Calculated results with some random noise added

* corundum (Al2O3), zirconium–hydrogen defect pair (Zr(Al)–H(i)): approximate HSE06 transition level ε(2+/0) measured from the VBM 4.12 eV